Approximate values from a learned model for possibly hypothetical materials (not calculations):

ML-r2SCAN with HSE06 band edges run on ordered Zn0.8Mg0.2S (No. 119), point defect Co(i), defect formation energy minimized over growth conditions (remark: further charges may be stable) finished: energy of defect formation with the Fermi level at the gap centre = 2.0 eV
ML-r2SCAN with HSE06 band edges run on LaBiCu2O2Se2 (No. 99), point defect N(O), defect formation energy minimized over growth conditions (remark: further charges may be stable) finished: energy of defect formation with the Fermi level at the gap centre = 2.8 eV
ML-r2SCAN+rVV10 with HSE06 band edges run on Zr3Sn2Se8 (C2/m), Au on Zr's site, in the growth that favours it most (remark: further charges may be stable) finished: energy of defect formation with the Fermi level at the gap centre = 0.8 eV
ML-r2SCAN+rVV10 with HSE06 band edges run on ordered CdTe0.875Se0.125 (No. 216), point defect N(Te), defect formation energy minimized over growth conditions (remark: further charges may be stable) finished: energy of defect formation with the Fermi level at the gap centre = 2.8 eV
ML-r2SCAN with HSE06 band edges run on ZnAlAsSe (No. 160), point defect V(Al), defect formation energy minimized over growth conditions (remark: further charges may be stable) finished: energy of defect formation with the Fermi level at the gap centre = 3.0 eV
ML-r2SCAN+rVV10 with HSE06 band edges run on RaZn2As2 (No. 139), point defect As(i), defect formation energy minimized over growth conditions (remark: further charges may be stable) finished: energy of defect formation with the Fermi level at the gap centre = 2.2 eV
an ML model of the study of a defect (r2SCAN, against HSE06's band edges) run on AgHg2AlS4 (I-42m), interstitial Li (remark: further charges may be stable) finished: formation energy of the defect with the Fermi level at mid-gap, under growth conditions that favour it = 0.2 eV
ML-r2SCAN with HSE06 band edges run on arsenopyrite-type IrN2, point defect N(i), defect formation energy minimized over growth conditions (remark: further charges may be stable) finished: energy of defect formation with the Fermi level at the gap centre = 6.4 eV
ML-r2SCAN with HSE06 band edges run on GeO2 (No. 60), point defect Sb(Ge), defect formation energy minimized over growth conditions (remark: further charges may be stable) finished: energy of defect formation with the Fermi level at the gap centre = -0.4 eV
an ML model of the study of a defect (r2SCAN+rVV10, against HSE06's band edges, with one trapped carrier's self-interaction removed) run on ZnBeS2 (I-42d), Bi on S's site (remark: further charges may be stable) finished: formation energy of the defect with the Fermi level at mid-gap, under growth conditions that favour it = 2.6 eV
ML-r2SCAN with HSE06 band edges run on ZnInPTe (No. 31), point defect P(In), defect formation energy minimized over growth conditions (remark: further charges may be stable) finished: energy of defect formation with the Fermi level at the gap centre = 1.9 eV
an ML model of the study of a defect (r2SCAN, against HSE06's band edges, with one trapped carrier's self-interaction removed) run on Lu2Hf2O7 (No. 12), point defect H(i) (remark: further charges may be stable) finished: formation energy of the defect with the Fermi level at mid-gap, under growth conditions that favour it = 0.7 eV